Estimated by a model fitted to DFT

When barium at the titanium position adjacent to an oxygen interstitial (Ba_Ti–O_i) in anatase TiO2 is calculated with ML-predicted HSE, the binding energy (positive if they attract) (Ba_Ti(-2) + O_i(-2) → Ba_Ti–O_i(-4)) is 0.45 eV.
We ran estimated HSE on cobalt in an interstitial position adjacent to copper in an interstitial position (Co_i–Cu_i) in rutile SnO2 and found that its binding energy (positive if they attract) (Co_i(+1) + Cu_i(+1) + e⁻ → Co_i–Cu_i(+1)) is 0.13 eV.
When zinc at the silicon position adjacent to a vacancy on the nitrogen sublattice (Zn_Si–V_N) in Si2N2O (Cmc21) is calculated with ML-estimated HSE, the binding energy (positive if they attract) (Fermi level at the valence band's top) is 2.33 eV.
We ran ML-predicted HSE on phosphorus at the oxygen position adjacent to yttrium at the hafnium position (P_O–Y_Hf) in m-HfO2 and found that its binding energy (positive if they attract) (Fermi level at mid-gap) is -0.25 eV.
We ran surrogate HSE on Be on Al's site next to Zn on Al's site in α-Al2O3 (R-3c) and found that its binding energy (positive if they attract) (Fermi level at mid-gap) is -0.41 eV.
We ran ML-estimated HSE on arsenic at the indium position adjacent to manganese in an interstitial position (As_In–Mn_i) in zinc blende InP (F-43m) and found that its binding energy (positive if they attract) (Fermi level at the conduction band's bottom) is 0.74 eV.
When carbon at the nitrogen position adjacent to fluorine at the nitrogen position (C_N–F_N) in wurtzite GaN is calculated with surrogate HSE, the binding energy (positive if they attract) (C_N(-1) + F_N(+2) → C_N–F_N(+1)) is 1.12 eV.
We ran estimated HSE on hafnium at the indium position adjacent to sulfur at the oxygen position (Hf_In–S_O) in bixbyite In2O3 and found that its binding energy (positive if they attract) (Hf_In(+1) + S_O(+4) → Hf_In–S_O(+5)) is -1.37 eV.
We ran ML-HSE on phosphorus at the carbon position adjacent to palladium at the carbon position (P_C–Pd_C) in 4H-SiC and found that its binding energy (positive if they attract) (P_C(+1) + Pd_C(0) → P_C–Pd_C(+1)) is 0.08 eV.
We ran ML-HSE on Ag on B's site next to interstitial Co in cubic BAs (F-43m) and found that its binding energy (positive if they attract) (Fermi level at the conduction band's bottom) is 1.12 eV.
When an antimony substitutional adjacent to sodium in an interstitial position (Sb_Si–Na_i) in c-Si is calculated with ML-estimated HSE, the binding energy (positive if they attract) (Sb_Si(+1) + Na_i(+1) → Sb_Si–Na_i(+2)) is -0.39 eV.
We ran estimated HSE on tin at the zinc position adjacent to lithium in an interstitial position (Sn_Zn–Li_i) in ZnTe (F-43m) and found that its binding energy (positive if they attract) (Fermi level at mid-gap) is 0.23 eV.
When lanthanum at the gallium position adjacent to niobium at the gallium position (La_Ga–Nb_Ga) in ZB GaAs is calculated with surrogate HSE, the binding energy (positive if they attract) (between neutral defects) is 0.13 eV.
When chlorine at the oxygen position adjacent to manganese in an interstitial position (Cl_O–Mn_i) in monoclinic ZrO2 is calculated with surrogate HSE, the binding energy (positive if they attract) (between neutral defects) is 0.77 eV.
We ran estimated HSE on lanthanum at the silicon position adjacent to selenium at the nitrogen position (La_Si–Se_N) in β-Si3N4 and found that its binding energy (positive if they attract) (between neutral defects) is 4.62 eV.
We ran surrogate HSE on Ga on O's site next to Mg on Ga's site in beta-Ga2O3 (C2/m) and found that its binding energy (positive if they attract) (Ga_O(0) + Mg_Ga(-1) → Ga_O–Mg_Ga(-1)) is -0.06 eV.